Machine-learning estimates, not calculations

surrogate r2SCAN+rVV10 gives hexagonal Ti(10-10) with a NaCl-type NdTe(100) overlayer a work of separation of 2.23 J/m².
surrogate r2SCAN+rVV10 predicts that rhombohedral BaSnF6(10-10) with a tetragonal BaSe3(001) overlayer has a work of separation of 0.48 J/m².